Estimates for ideal, clean interfaces

| crystal | method | interface separation energy [J/m²] |
|---|---|---|
| Co<sub>2</sub>B(211) deposited on Ti<sub>2</sub>AlN(0001) | ML-r2SCAN+rVV10 | 5.6 |